Values estimated by a neural network for possibly hypothetical materials (not simulated directly).

WGe (201) (No. 198); ML-r²SCAN; work function φ 4.56 eV
LaZn on amorphous HfO2 with 7 O/nm² between them; ML-r²SCAN (remark: a learned potential made the glass); work of separation with slabs frozen at the interface geometry 3.42 J/m²
GaN(000-1) covered by Y3Si5; ML-r²SCAN; energy per unit interface area 0.26 J/m²
GeTe2 (No. 137); ML-r2SCAN+rVV10; predicted band gap 0.00 eV
CdNi2Pr2 (No. 127); ML-r²SCAN; bulk modulus 71 GPa
In0.1875Al0.8125P/Al0.1875Ga0.8125As0.3125P0.6875 on In0.5Al0.5As(001); ML-HSE06+SOC (remark: this method failed a lab check); conduction-band edge of Al0.1875Ga0.8125As0.3125P0.6875 above that of In0.1875Al0.8125P 0.08 eV
amorphous Ce20Ge32Te48 (at.%); ML-r2SCAN+D3 (remark: a learned potential made the glass); predicted band gap excluding tail states 1.31 eV
GdAg2 (I4/mmm), (102) surface; ML-r²SCAN; work function φ 3.47 eV
FeSiAg3Se5 (No. 12); ML-r²SCAN (remark: without LO-TO splitting); highest-frequency Γ mode without LO–TO splitting 431 cm⁻¹
1L h-BN in contact with Nb(110); ML-r2SCAN+rVV10; unrelaxed interfacial cleavage energy 1.01 J/m²
Zn2Rh (No. 164); ML-r2SCAN, quasi-harmonic to first order; r²SCAN orientation-averaged coefficient of linear thermal expansion at room temperature 13.4 ppm/°C
amorphous S54La46 oxide; ML-r²SCAN (remark: a learned potential made the glass); predicted band gap including tail states 4.19 eV
PtPd2Ag3Al15Ca3 (001) (No. 12); an ML model of the study of adsorption in HSE06+D4 (starting from r2SCAN+rVV10's structures); HSE06-D4 adsorption energy of CO -0.83 eV
Ni43Co24In11B22 glass (at.%); ML-r²SCAN (remark: a learned potential made the glass); dens. 8.35 g/cc
CuSr2O3 (No. 71), vacancy-mediated oxygen self-diffusion, ion charge: -2, path: the easiest; ML-r2SCAN on a learned potential's paths; migration barrier 1.16 eV
LiCa7LaCu7Ge8 (R3m), (0001) surface; ML-r²SCAN; work function φ 2.42 eV
NiCa (No. 12); ML-r²SCAN; bulk modulus 38.5 GPa
Ca2SrB18 (No. 123); ML-HSE; predicted band gap 0.12 eV
PtIn2Se4 (I4/m); ML-HSE; predicted band gap 1.87 eV
RbAgF4 (C2/m); ML-r2SCAN and HSE06; static dielectric constant ε_0 4.90
Mn6H3Ir2Rh10 (No. 11), neutral Va_Rh, Rh-rich; ML-r²SCAN; defect formation energy 1.39 eV
P63/mmc Ti2AlN(0001) on R-3m KLaS2(0001); ML-r2SCAN+rVV10 with HSE06 band edges (remark: this method failed a lab check); φ_Bn 3.12 eV
Fe95Nb3Ta2 glass (at.%); ML-r²SCAN (remark: a learned potential made the glass); formation energy 0.13 eV per atom
HfMo3Se8 (P-6m2), Mo and Hf on each other's sites, charge: 0; ML-r2SCAN+rVV10; swap energy ΔE_swap for two nearby atoms 0.84 eV